{"compound": "hexagonal Cd(10-11)/cubic YN(100) interface, coincidence cell 2", "method": "ML-r2SCAN+rVV10", "interface dipole [eV]": 1.2}
{"compound": "Ag3ICl2", "space_group": "Cc", "method": "ML-r2SCAN+rVV10", "electron density of states mass [m_e]": 0.3}
{"compound": "neodymium thallium selenide (NdTl4Se8)", "space_group": "R-3m", "method": "ML-r2SCAN+rVV10", "sunlight absorbed by an opaque piece [%]": 69}
{"compound": "cesium thallium vanadium chloride (CsTl2VCl5)", "space_group": "Immm", "method": "ML-r2SCAN+U+rVV10 shifted to the HSE06 gap", "refractive index at long wavelengths": 1.9}
{"compound": "Sr8Sb4SF2", "space_group": "I4/mmm", "method": "ML-r2SCAN+rVV10", "hole density of states mass [m_e]": 1.2}
{"compound": "Pd-Mg compound PdMg8", "space_group": "P-62m", "method": "ML-DFT (r2SCAN)", "reflectance (450 nm) [%]": 83}
{"compound": "K-Ga-Pb-Sn compound K4Ga2PbSn", "space_group": "Amm2", "method": "ML-r2SCAN shifted to the HSE06 gap", "onset of direct absorption at 10 per μm [eV]": 1.3}
{"compound": "Al0.875Ga0.125P0.125Sb0.875/In0.125Al0.875As0.25Sb0.75 heterojunction, strained to In0.875Al0.125As (001)", "method": "ML-HSE06 + spin-orbit coupling", "predicted second layer's gap [eV]": 1.4}